Predictions of a model fitted to DFT for real and hypothetical materials:

Crystal, Theory, Total (electronic + ionic) dielectric constant
InRhO3 perovskite, ML-DFT-r2SCAN, 21.4